Properties predicted by machine learning for possibly hypothetical materials (not first-principles results):

- La2Mg16Fe3Co12Rh2 [R3m], Fe and Mg on each other's sites, charge: 0: ML-DFT-r2SCAN swap energy ΔE_swap for two nearby atoms 0.2 eV
- P42/mnm MgSb2O6(100) on F-43m SiC(100): ML-r²SCAN+rVV10 (remark: this method failed a lab check) interfacial work of separation 4.4 J/m2
- film of cubic CoSi (100) on rhombohedral CdCl2 (0001), fit 2: ML-r²SCAN+rVV10 with HSE06 band edges (remark: this method failed a lab check) barrier height ΦBn 0.4 eV
- junction between NaTaxSb1−xO3 (x = 0.25) and Sr0.5Pb0.5Hf0.5Ge0.5O3, strained to PbSnO3 (001): an ML model of a dielectric-dependent hybrid+SOC (remark: this method failed a lab check) CBO (Sr0.5Pb0.5Hf0.5Ge0.5O3 − NaTa0.25Sb0.75O3) 2.1 eV
- β-Al0.5Ga1.5O3/β-Al1.25In0.5Ga0.25O3 on β-Al0.75In0.25GaO3(−201): an ML model of a dielectric-dependent hybrid+SOC (remark: this method failed a lab check) CBO (β-Al1.25In0.5Ga0.25O3 − β-Al0.5Ga1.5O3) 0.3 eV
- Mg (0001) on top of berlinite-structured GaPO4 (01−12): ML-r²SCAN+rVV10 (remark: this method failed a lab check) interfacial work of separation 1.3 J/m2
- CdMgSe2 [I-42d], vacancy-mediated cadmium self-diffusion, ion charge: 2, path: the easiest: ML-HSE06 on a learned potential's paths diffusion barrier 0.9 eV
- Ga2TeS2 [R3m]: ML-DFT-r2SCAN ΔHf -0.6 eV per atom